Compound, Space group, Case, Theory, Result
BeAlAsTe, R3m, temperature: 300, ML-r2SCAN+rVV10, mean lattice thermal conductivity with one isotope of each element at 300 K by the Boltzmann equation in r2SCAN 72 W/(m K)
tetragonal In2Zn5S8, I4/mmm, for T = 300 K, ML-r²SCAN, isotopically pure lattice thermal conductivity 3.8 W/(m K)
ZnGaAlSe4, I-4, at 300 K, ML-r2SCAN+rVV10, isotopically pure lattice thermal conductivity 9.4 W/(m K)
triclinic SnRb2Se2S, P-1, for T = 300 K, ML-r2SCAN+rVV10, isotopically pure lattice thermal conductivity 0.47 W/(m K)
Sc2Ga4O9, P63/mcm, temperature: 300, ML-r²SCAN, mean lattice thermal conductivity with one isotope of each element at 300 K by the Boltzmann equation in r2SCAN 9.3 W/(m K)
orthorhombic Ga4Y4O11, Pmc2_1, -, ML-r²SCAN, mean lattice thermal conductivity with one isotope of each element at 300 K by the Boltzmann equation in r2SCAN 2.72 W/(m K)
orthorhombic AlFeCa2O5, Cmm2, for T = 300 K, ML-r2SCAN+U, isotopically pure lattice thermal conductivity 3.24 W/(m K)
hexagonal GaTlRb6Sb4, P-6m2, -, ML-r²SCAN, mean lattice thermal conductivity with one isotope of each element at 300 K by the Boltzmann equation in r2SCAN 0.42 W/(m K)
orthorhombic Mn2Sr3O7, Cmc2_1, temperature: 300, ML-r²SCAN, mean lattice thermal conductivity with one isotope of each element at 300 K by the Boltzmann equation in r2SCAN 3.9 W/(m K)
rhombohedral Mg4CdSe4S, R3m, temperature: 300, ML-r²SCAN, mean lattice thermal conductivity with one isotope of each element at 300 K by the Boltzmann equation in r2SCAN 11.4 W/(m K)
orthorhombic AlGaK2O4, Pbca, -, ML-r²SCAN, mean lattice thermal conductivity with one isotope of each element at 300 K by the Boltzmann equation in r2SCAN 1.30 W/(m K)
rhombohedral V2Sr3S8, R-3m, for T = 300 K, ML-r2SCAN+rVV10, isotopically pure lattice thermal conductivity 0.70 W/(m K)
triclinic PbSrSBr2, P1, -, ML-r2SCAN+rVV10, mean lattice thermal conductivity with one isotope of each element at 300 K by the Boltzmann equation in r2SCAN 0.65 W/(m K)
Ba9Sm14Mg7GeO38, P-1, at 300 K, ML-r²SCAN, isotopically pure lattice thermal conductivity 1.76 W/(m K)
orthorhombic GaTb3S6, Cmc2_1, -, ML-r²SCAN, mean lattice thermal conductivity with one isotope of each element at 300 K by the Boltzmann equation in r2SCAN 3.5 W/(m K)
monoclinic K3TbP2O8, P2_1/m, for T = 300 K, ML-r²SCAN, isotopically pure lattice thermal conductivity 1.33 W/(m K)
monoclinic ReO3F, P2/c, for T = 300 K, ML-r2SCAN+rVV10, isotopically pure lattice thermal conductivity 1.62 W/(m K)
orthorhombic Ga3AlN4, Pmn2_1, -, ML-r²SCAN, mean lattice thermal conductivity with one isotope of each element at 300 K by the Boltzmann equation in r2SCAN 140 W/(m K)
tetragonal AlLiSb4O8, P-4b2, for T = 300 K, ML-r²SCAN, isotopically pure lattice thermal conductivity 2.22 W/(m K)
monoclinic Mg2LiAsP2, C2/m, temperature: 300, ML-r²SCAN, mean lattice thermal conductivity with one isotope of each element at 300 K by the Boltzmann equation in r2SCAN 2.91 W/(m K)
orthorhombic SnB4O7, Pmn2_1, for T = 300 K, ML-r²SCAN, isotopically pure lattice thermal conductivity 7.5 W/(m K)
rhombohedral Na8Sr2Sb2PdO11, R-3, -, ML-r²SCAN, mean lattice thermal conductivity with one isotope of each element at 300 K by the Boltzmann equation in r2SCAN 2.14 W/(m K)
monoclinic NiGeS3, C2/m, for T = 300 K, ML-r2SCAN+rVV10, isotopically pure lattice thermal conductivity 17.1 W/(m K)
MgMnBe4CdS7, P4, at 300 K, ML-r²SCAN, isotopically pure lattice thermal conductivity 11.1 W/(m K)
Ca9NbSb2P9O3, Pnma, at 300 K, ML-r2SCAN+rVV10, isotopically pure lattice thermal conductivity 2.21 W/(m K)
monoclinic CdP2, P2_1/c, for T = 300 K, ML-r²SCAN, isotopically pure lattice thermal conductivity 7.4 W/(m K)
Ga4GeAs2Te, I-42m, at 300 K, ML-r2SCAN+rVV10, isotopically pure lattice thermal conductivity 17.4 W/(m K)
C26H28CdN4O8, P-1, at 300 K, ML-r²SCAN, isotopically pure lattice thermal conductivity 1.44 W/(m K)
Ca2AlGaO6, P1, at 300 K, ML-r2SCAN+U, isotopically pure lattice thermal conductivity 4.8 W/(m K)
orthorhombic FeMg4Gd2O10, Pmn2_1, temperature: 300, ML-r²SCAN, mean lattice thermal conductivity with one isotope of each element at 300 K by the Boltzmann equation in r2SCAN 3.5 W/(m K)
K6Rb4Ca5Sn5Cl30, P21/c, -, ML-r2SCAN+rVV10, mean lattice thermal conductivity with one isotope of each element at 300 K by the Boltzmann equation in r2SCAN 0.40 W/(m K)
melilite-type Be2Dy2GeO7, -, -, ML-r²SCAN, mean lattice thermal conductivity with one isotope of each element at 300 K by the Boltzmann equation in r2SCAN 5.2 W/(m K)